Na3ThCuPbS6 in P-1 by ML-r²SCAN → modulus of rigidity 19.1 GPa
MgPd3O7 in P-1, Mg_i diffusion, ion charge: 1, path: the easiest by ML-r2SCAN on a learned potential's paths → activation energy for migration 1.01 eV
AgGaGeS4 in I-4, C on S's site by ML-r2SCAN with HSE06 band edges (remark: further charges may be stable) → E(−/0) - E_VBM 1.46 eV
FeAu2RhO4 in R-3m by ML-r2SCAN+U (remark: without LO-TO splitting) → highest Γ-point phonon frequency 649 cm^-1